Machine-learning estimates, not calculations

{"formula": "P6_3/mmc MnSb(10-11) deposited on P6_3/mmc Ti2AlC(0001)", "xc": "estimated r²SCAN+rVV10", "work of separation [J/m^2]": 3.45}
{"formula": "P63/mmc PtSn(10-10) on P4/mmm CuAu(001)", "xc": "estimated r²SCAN+rVV10", "work of separation [J/m^2]": 2.54}
{"formula": "I4/mcm Ta2B(101) deposited on Pm-3m Cu3Au(100)", "xc": "estimated r²SCAN+rVV10", "work of separation [J/m^2]": 4.05}
{"formula": "P-6m2 WC(10-10) on F-43m InP(111)B", "xc": "estimated r²SCAN+rVV10", "remark": "this method failed a lab check: work of separation", "work of separation [J/m^2]": 1.94}